However they are worded, all statements below give machine-learned estimates of the named method's results, not calculations or measurements. Some random noise has been added.

If estimated DFT (r2SCAN) is used for the N_i defect at the interface of TiSi on SiGe(001) (remark: an idealized interface), the resulting segregation energy (dopant energy at the best interface site minus that inside the semiconductor) is -2.2 eV.
Estimated DFT (r2SCAN) puts the segregation energy (minimum dopant energy over interface sites minus its energy within the semiconductor) for the In-on-Si substitution at the buried interface of Nb$_{3}$Ge-covered SiGe(110) (remark: an idealized interface) at about -1.0 eV.
We report the estimated DFT (r2SCAN) segregation energy (dopant energy at the best interface site minus that inside the semiconductor) for interstitial Al at the interface between La$_{3}$Se$_{4}$ and Ge(001) (remark: an idealized interface) as -1.9 eV.
What does estimated DFT (r2SCAN) give for the segregation energy (final minus initial energy as the dopant leaves the semiconductor interior for the best interface site) of an extra Nb atom between lattice sites at the VSi$_{2}$/SiGe(001) interface (remark: an idealized interface)? -2.6 eV.
Method: estimated hybrid DFT (HSE06); property: binding energy (positive if they attract) (between neutral defects); structure: a nearest-neighbor O<sub>i</sub>–F<sub>As</sub> pair in zincblende AlAs (F-43m); value: 4.2 eV.
Estimated hybrid DFT (HSE06) | the (C_i–Na_i) defect complex in zinc-blende Si0.5Ge0.5 (ordered alloy phase) | association energy (energy released on pairing) for neutral pair from neutral constituents | 1.2 eV
The estimated DFT (r2SCAN) dopant segregation energy for an extra N atom between lattice sites at the buried interface of ErS-covered Si(111) (remark: an idealized interface) is about -1.7 eV.
Our estimated DFT (r2SCAN) estimate of the relaxed work of adhesion for a film of Mo(110) on tetragonal zirconia-structured ZrO$_{2}$(001) with 0.15 ML of S at the interface (remark: not checked against measurements) is 1.1 J/m².
We report the estimated DFT (r2SCAN) solute segregation energy (energy with the dopant at its preferred interface site less that with it in the semiconductor) for amorphous ScTaO$_{4}$ on SiGe(001) with substitutional S on the Si site at the interface (remark: an idealized interface; a learned potential made the glass) as -2.3 eV.
The value we adopt for the estimated r2SCAN+rVV10 work of adhesion (energy per area to part the interface into relaxed surfaces, leaving the impurity where the energy is lower) of the Rh(111)/IrO$_{2}$(101) stack with 6.1 atoms/nm² of S between the layers (remark: this method has passed no lab check, and failed one on pairs that react) is about 1.0 J/m².
With the estimated hybrid DFT (HSE06) functional, the pairing energy (> 0 is attractive) for neutral pair from neutral constituents for Cu on Ga's site next to interstitial Au in zinc-blende GaP (F-43m) works out to 1.5 eV.
The predicted complex binding energy (neutral defects, energy cost of separating the pair) for a C–Li defect pair (C(i)–Li(i)) in monoclinic zirconia (P21/c, #14), using estimated hybrid DFT (HSE06), is 2.1 eV.
In the estimated DFT (r2SCAN) description of one Cu atom in an interstitial position at the plane of contact between Au$_{2}$Ga (relaxed from COD 1510410) and Si(001) (remark: an idealized interface), the dopant segregation energy is -1.4 eV.
